Estimates, from a fitted model

Columns: ML-estimated formation energy [eV/atom]; ML-estimated thermal conductivity [W/(m K)]; ML-estimated volume per atom [Å³ per atom]
Ta2Pd3 = -0.38, 27.6, 15.7
LaTi3 = 0.02, 5.00, 22
Lu5Pb3 = -0.62, 5.9, 27
NbFe2Br9 = -0.9, 0.78, 29
KNbTlCl9 = -1.4, 0.56, 28
Pt2VAl = -0.67, 9.0, 14.4
Re6O11 = -1.5, 22.3, 10.6
P4/mnc K6OI4 = -1.6, 0.73, 37
Sm(KO)3 = -2.3, 1.79, 20
Pm-3m AsO2F = -1.6, 8.4, 12.0
Tl(AgTe)2 = -0.16, 4.89, 27
Cs2F6Sn = -3.0, 1.68, 19.8
MnCo = -0.15, 56, 11.8
C2/m Eu2S3 = -2.2, 1.89, 23
TlPb = -0.05, 26.5, 29
Tc4Ni3O10F14 = -1.9, 2.23, 13.0
Ni3N2 = 0.03, 28.5, 9.2
Al3Gd4 = -0.44, 4.14, 25
AlTl = 0.09, 52, 23
Mn2ZnS8 = -0.56, 2.19, 21
NaLaRb2Cl6 = -2.4, 0.79, 32
Ir3Ge4 = -0.32, 7.6, 16.0
AlCH2NaS5 = -0.61, 1.53, 20
K2LiNO3 = -1.3, 1.26, 16.3